Q: What does ML-HSE06 hybrid DFT give for NdAl3(BO3)4 (C2/c)?
A: The electronic dielectric constant is 3.07.